A fitted model's guesses for real and hypothetical materials.

1. Tl<sub>3</sub>CrSn<sub>2</sub>Te<sub>6</sub> (Pn-3m): ML-HSE predicted band gap 0.00 eV
2. Ba3Y8SnTe16 (C2): ML-r²SCAN predicted band gap 1.41 eV
3. Cm ScAl3N4(010) [wurtzite (11-20)] on I-42d AgGaSe2(101): ML-r2SCAN+rVV10 with HSE06 band edges hole barrier from the film into the substrate -1.24 eV
4. Mg<sub>15</sub>In<sub>2</sub>HgTe<sub>16</sub>Se<sub>3</sub> (P6<sub>3</sub>mc), neutral Mg monovacancy, Mg-rich: ML-r2SCAN+rVV10 formation enthalpy 3.89 eV
5. YHfZn (I4<sub>1</sub>md), paired Hf-on-Zn and Zn-on-Hf antisites, charge: 0: ML-r²SCAN close anti-site pair energy 1.18 eV
6. Mg2Cd3Po5 (I-4m2): ML-r2SCAN and r2SCAN+rVV10 electronic dielectric constant 8.7
7. K<sub>2</sub>HgTe (P4/mmm): ML-HSE06+D3 E<sub>f</sub> -0.82 eV atom⁻¹
8. SnPd2Eu4 (P2/m): ML-r2SCAN+rVV10 shear modulus 18.2 GPa